ZrAl3 on a ZnO(000-1) substrate / ML-r²SCAN / interfacial energy: -3.41 J m-2
F20H14S2 (P-1, No. 2), vacancy on the H sublattice (VH) / ML-HSE (remark: further charges may be stable) / (0/−1) charge transition level above the VBM: 3.06 eV